MgSc2TiS6 (space group R-3) by ML-r²SCAN → ε_elec from r2SCAN 8.7
Si5Se6 (space group P31, trigonal) by ML-r²SCAN → shear elastic modulus 9.9 GPa
KTl3Cl4 (space group Cmmm, orthorhombic) by ML-HSE → estimated bandgap 3.28 eV
TiV2Ga4 (space group I4/mmm) by ML-r²SCAN → ΔEf -0.38 eV per atom
Cs9K3Rb4Ag8Sb8 (space group Pm, monoclinic) by ML-r²SCAN (remark: without LO-TO splitting) → top zone-centre optical mode 203 cm⁻¹
amorphous SiO2/HfO2 stack with an oxide layer whose cations are 75% sodium and 25% gadolinium by ML-r²SCAN (remark: a learned potential made the glass; this method failed a lab check; the HfO2 is largely crystalline) → threshold voltage shift ΔVth -1.347 V
Au(111) coating on fluorite-type SrF2(111) by ML-r²SCAN+rVV10 with HSE06 band edges → electron Schottky barrier 4.55 eV
GaAlO3 (space group Pna21, orthorhombic), oxygen-site fluorine by ML-HSE (remark: further charges may be stable) → E(1+/0) - E_VBM 5.29 eV